Machine-learning estimates (not first-principles results)

formula & theory & remark & result \\
\hline
amorphous Ga10Te69S21 & ML-HSE06 & a learned potential made the glass & predicted E$_g$ (without band tails) 1.3 eV \\
amorphous Sb23Ge27Ga9Se41 & ML-r²SCAN+D3 & a learned potential made the glass & predicted E$_g$ (without band tails) 1.3 eV \\
AsSbTeSe glass (atomic ratio As:Sb:Te:Se = 24:12:43:21) & ML-HSE06 & a learned potential made the glass & predicted E$_g$ (without band tails) 1.5 eV \\
amorphous S65Sb23Si12 & ML-r²SCAN+D3 & a learned potential made the glass & predicted E$_g$ (without band tails) 2.1 eV \\
amorphous Sr36Si33La26Ti5 oxynitride with 32% N & ML-r2SCAN & a learned potential made the glass & predicted E$_g$ (with band tails) 2.6 eV \\
SiAsSbSeS glass (atomic ratio Si:As:Sb:Se:S = 3:9:9:16:63) & ML-r²SCAN+D3 & a learned potential made the glass & predicted E$_g$ (without band tails) 1.8 eV \\
Ga–Y–O–N glass (37.9 at.% Ga, 5.2 at.% Y, 41.6 at.% O and 15.4 at.% N) & ML-HSE06 & a learned potential made the glass & predicted E$_g$ (with band tails) 3.3 eV \\
amorphous Mg77Si23 oxynitride with 12% N & ML-HSE06 & a learned potential made the glass & predicted E$_g$ (with band tails) 4.0 eV \\